Formula & Symmetry & Case & Method & Remark & Acceptor ionization energy (0/-) [eV] \\
\hline
BaSrAg2Te2F2 & P4mm & O on F's site & ML-r²SCAN with HSE06 band edges & further charges may be stable & 0.0 \\
MgZn3Se4 & I-42m & Ni on Mg's site & ML-HSE06 hybrid DFT & further charges may be stable & 2.0 \\
monoclinic SrSb$_2$Te$_3$S$_3$ & P2 & Co-on-Sb substitution & ML-r²SCAN with HSE06 band edges & further charges may be stable & 0.4 \\
tetragonal praseodymium oxide bromide (PrOBr) & P4/nmm & S-on-Br substitution & ML-r²SCAN+rVV10 with HSE06 band edges & further charges may be stable; 4f levels left out & 1.8 \\
orthorhombic KAuSe & Cmcm & As-on-Se substitution & ML-r²SCAN+rVV10 with HSE06 band edges & further charges may be stable & 1.4 \\
Sr3GaSb3 & Cmce & Co on Ga's site & ML-r²SCAN+rVV10 with HSE06 band edges & further charges may be stable & 0.2 \\
orthorhombic indium sesquioxide (In$_2$O$_3$) & Pbcn & P-on-O substitution & ML-r²SCAN with HSE06 band edges & further charges may be stable & 2.5 \\
hexagonal zinc monoxide (ZnO) & P6$_3$mc & Cl-on-O substitution & ML-HSE06 hybrid DFT & further charges may be stable & 3.1 \\